Calculated results with some random noise added

N_i diffusion in β-gallium sesquioxide (3+ charge state) was studied in approximate r2SCAN meta-GGA, where its migration barrier Em in the [0 1 0] direction equals 0.7 eV.
B_i diffusion in AlN (aluminium nitride) (3+ charge state) was studied in approximate r2SCAN meta-GGA, where its Em in the (0 0 1) plane equals 1.1 eV.
Cd on Ga's site next to Zn on Ga's site in wurtzite GaN [P63mc] was studied in approximate HSE06 hybrid DFT, where its (−2/−1) thermodynamic transition level above the valence band edge equals 0.35 eV.
La on Hf's site next to a vacancy of O in HfZrO4 [Pc] (an ordered alloy) was studied in approximate HSE06 hybrid DFT, where its (−1/0) thermodynamic transition level above the valence band edge equals 4.69 eV.
Within approximate r2SCAN meta-GGA, Sn_i diffusion in polar orthorhombic hafnium(IV) oxide (4+ charge state) (remark: r2SCAN's barrier changed by +0.41 eV from the smaller supercell to the larger, so it may not be converged in the cell's size) is found to have a migration barrier Em in the [0 0 1] direction of 2.64 eV.
Within approximate HSE06 hybrid DFT, C on N's site next to Si on B's site in BN [F-43m] is found to have a pairing energy for (C_N–Si_B)^• from C_N^× + Si_B^• (energy cost of separating the pair) of 0.4 eV.
The complex formed by a substitutional Ca impurity at the Al site and an Al vacancy defect in α-aluminum(III) oxide [R-3c] was studied in approximate HSE06 hybrid DFT (remark: Ca_Al–v_Al(+1) can rearrange into a lower defect; a lower state of Ca_Al–v_Al(+1) may be missing; Ca_Al–v_Al(0) can rearrange into a lower defect; Ca_Al–v_Al can rearrange into a lower defect), where its (0/+1) thermodynamic transition level below the conduction band edge equals 7.56 eV.
Within approximate HSE06 hybrid DFT, Al on Si's site next to Be on Si's site in 4H-SiC [P63mc] is found to have a (−1/0) thermodynamic transition level above the valence band edge of 0.2 eV.